Ta3Bi's ML-estimated volume per atom is 18.7 Å³ per atom. KZn0.25Mg0.75CO3F's ML-estimated volume per atom is 13.0 Å³ per atom. Cu3W2S9's ML-estimated volume per atom is 23 Å³ per atom. BaPBiO5's ML-estimated volume per atom is 15.8 Å³ per atom. Ag2V2PdO7's ML-estimated volume per atom is 13.2 Å³ per atom. SrCuCO3F2's ML-estimated volume per atom is 12.2 Å³ per atom. Gd4Si9Ir13's ML-estimated volume per atom is 16.0 Å³ per atom. Hg2Al3Si3H3O14's ML-estimated volume per atom is 10.3 Å³ per atom.